According to ML-r2SCAN, quasi-harmonic to first order, ReRuGaSi₂ (I4mm, #107) has an αV/3 at room temperature (r2SCAN) of 7.2 ppm/K.